Within ML-r2SCAN, Pt3Pd2Ge2 (C2/m) is found to have a shear modulus of 36 GPa. AgNbO3/LaAl0.5Lu0.5O3 grown on NdGaO3(001) was studied in an ML model of a dielectric-dependent hybrid + SOC (remark: this method failed a lab check), where its electron barrier from the first layer into the second equals 3.8 eV. LaRh3/H-terminated diamond (111) was studied in ML-r2SCAN, where its interface energy equals 0.0 J/m². Pnnm OsP2 (101)/F-43m GaP (100), fit 2 was studied in ML-r²SCAN+rVV10 with HSE06 band edges, where its valence offset (film less substrate) equals 0.2 eV. Within ML-evGW0, C8H20BiCuI5N (P-1) is found to have an estimated band gap of 3.7 eV. Within ML-r²SCAN+rVV10, a-Si0.93Zr0.04B0.03O1.98 (remark: a learned potential made the glass) is found to have a formation energy of -3.0 eV/atom. Within ML-HSE06 + SOC, AlGaAs (Al content 31.25%)/AlGaAs (Al content 50%) grown on GaAs(001) (remark: this method failed a lab check) is found to have a hole barrier from the first layer into the second of 0.1 eV. GaCuOS (P4/nmm) was studied in ML-r2SCAN, where its estimated band gap equals 0.0 eV. Within ML-r2SCAN, the (11-1) surface of C13H13FN2O3 (Pm) is found to have an ionization potential of 5.6 eV. Within ML-r²SCAN+rVV10, the R-3m YOF (0001)/Fm-3m Cu (111) interface, fit 4 (remark: this method failed a lab check) is found to have a work of separation of 0.6 J/m². Y5Gd3O12 (R-3) was studied in ML-r²SCAN, quasi-harmonic to first order, where its mean linear thermal expansion at 300 K by r2SCAN equals 7 10⁻⁶/K. Within ML-r2SCAN, calcium orthovanadate (R-3m) is found to have a formation energy of -3.1 eV/atom. Within ML-r2SCAN, a (131)-oriented Ba3SbSe2 surface (C2/m) is found to have a surface energy of 0.3 J/m2. Within ML-r²SCAN with HSE06 band edges, CoAl/AlN (10-10) (remark: this method failed a lab check) is found to have an electron barrier of 2.6 eV. Within ML-HSE06, a (110)-oriented AlKSe2 surface (I-42d) (from the bulk band edges) is found to have an ionization potential of 5.7 eV. Within ML-HSE06+D3, GaP2SCl5 (P21/c) is found to have an estimated band gap of 3.9 eV. Within ML-r²SCAN+D3, a-Al0.11Ge0.11Sb0.19Se0.59 (remark: a learned potential made the glass) is found to have an estimated gap without tail states of 1.7 eV. Within ML-r2SCAN, a-Sr0.45Ti0.36Hf0.19O1.55 (remark: a learned potential made the glass) is found to have a static dielectric constant of 16. monolayer PdS2 on Fe(110) was studied in ML-r²SCAN+rVV10 with HSE06 band edges (remark: this method failed a lab check), where its electron barrier equals 0.9 eV. Lu3Si5 on AlN(0001) was studied in ML-r2SCAN, where its interface energy equals 1.3 J/m². a (100)-oriented IrSc surface (Pm-3m) was studied in ML-r2SCAN, where its work function equals 3.7 eV. O vacancy in Li6Be3(BO3)4 (P-1) (in the growth that favours it most) was studied in ML-r²SCAN with HSE06 band edges (remark: further charges may be stable), where its formation energy with Fermi level in mid gap equals 2.0 eV. Within ML-HSE06, a (001)-oriented AgHgS surface (P4/nmm) (from the bulk band edges) is found to have an ionization potential of 5.5 eV. a-Y0.55Ta0.45O1.95 was studied in ML-r2SCAN (remark: a learned potential made the glass), where its static dielectric constant equals 19.